Values estimated by a neural network for possibly hypothetical materials (not calculations).

We ran ML-r²SCAN on S in Au at 400 K and found that its free energy of grain boundary segregation is -0.72 eV.
When monolayer Bi2Se3 on CuZn(110) is calculated with ML-r²SCAN+rVV10 with HSE06 band edges (remark: this method failed a lab check), the Φ_Bn is -0.81 eV.
When InCr2VO6 (#146) is calculated with ML-r²SCAN+U and PBEsol+U, the ion-clamped dielectric constant is 6.24.
We ran ML-HSE on YSb3Rh2O12 (P-1) and found that its estimated bandgap is 2.71 eV.